Surrogate-model predictions

crystal  theory  remark  work per unit area to separate the interface into two free surfaces [J/m²]
hexagonal WC(10-11) on top of orthorhombic BaSiN2(010)  ML-r2SCAN+rVV10  this method failed a lab check: work of separation  1.25
Pm-3m Sr3BiN(110) on C2/m Sc2Si2O7(010)  ML-r2SCAN+rVV10  -  1.61
cubic FeCo(110) on top of hexagonal InGaO3(11-20)  ML-r2SCAN+rVV10  this method failed a lab check: work of separation  2.04
hexagonal GdInO3(11-20) on top of monoclinic V2Se9(110)  ML-r2SCAN+rVV10  -  0.51
tetragonal Hf5Te4(110) on top of cubic HfIr3(110)  ML-r2SCAN+rVV10  -  3.17
cubic Lu2Ti2O7(100) on top of SiO2(001) [P4_12_12]  ML-r2SCAN+rVV10  -  2.34
I41/amd ScVO4(101) on C2/m MgV2O6(001)  ML-r2SCAN+rVV10  -  0.97
orthorhombic NiSi(111) on top of cubic BeSe(110)  ML-r2SCAN+rVV10  this method failed a lab check: work of separation  1.19
orthorhombic TaB(001) on top of orthorhombic InPO4(001)  ML-r2SCAN+rVV10  this method failed a lab check: work of separation  2.83
cubic RbCl(100) on top of tetragonal SnO2(110)  ML-r2SCAN+rVV10  -  0.51
cubic PdGa(100) on top of cubic Nb(110)  ML-r2SCAN+rVV10  -  3.32
R-3m MgB9N(0001) on Cmc21 Si2N2O(100)  ML-r2SCAN+rVV10  -  2.67